Surrogate-model predictions

formula & method & remark & ideal work of separation [J/m^2] \\
\hline
Zn(0001)–RuB₂(110) interface & ML-predicted r2SCAN+rVV10 & this method has passed no lab check, and failed one on pairs that react & 1.94 \\
cubic TbZn(110)/cubic PdCu₃(110) & ML-predicted r2SCAN+rVV10 & - & 3.5 \\
cubic Ni₃Si(110)/cubic BaTe(100) & ML-predicted r2SCAN+rVV10 & this method failed a lab check: work of separation & 1.66 \\
cubic PtAl(100)/trigonal Ta₂C(0001) & ML-predicted r2SCAN+rVV10 & - & 4.16 \\
orthorhombic FeB(210)/cubic Th(100) & ML-predicted r2SCAN+rVV10 & - & 3.21 \\
hexagonal CoSn(20-21)/trigonal AgScSe₂(10-12) & ML-predicted r2SCAN+rVV10 & this method failed a lab check: work of separation & 1.17 \\
Fd-3m HfMo2(111) on P63/mmc Pm(0001) & ML-predicted r2SCAN+rVV10 & - & 3.39 \\
hexagonal Zr₂N₂S(0001)/orthorhombic AgCu₂PS₄(010) & ML-predicted r2SCAN+rVV10 & - & 1.03 \\
cubic NiO(100)/cubic ZnSe(100) & ML-predicted r2SCAN+rVV10 & - & 0.94 \\
cubic TaC(100)/rhombohedral Y₂C(0001) & ML-predicted r2SCAN+rVV10 & - & 2.62 \\
orthorhombic NiB(111)/cubic Th₃Sb₄(110) & ML-predicted r2SCAN+rVV10 & this method failed a lab check: work of separation & 1.88 \\
hexagonal TaS₂(0001)/cubic ScAl₃(111) & ML-predicted r2SCAN+rVV10 & - & 1.8 \\
orthorhombic PdSi(101)/cubic TiC(100) & ML-predicted r2SCAN+rVV10 & - & 2.33 \\
tetragonal Pt₂Si(112)/cubic SrTiO₃(110) & ML-predicted r2SCAN+rVV10 & this method failed a lab check: work of separation & 1.29 \\
tetragonal RuO₂(100)/orthorhombic ZnAs(010) & ML-predicted r2SCAN+rVV10 & this method failed a lab check: work of separation & 1.52 \\
RuAl(110)–TaSi₂(0001) interface & ML-predicted r2SCAN+rVV10 & this method has passed no lab check, and failed one on pairs that react & 4.86 \\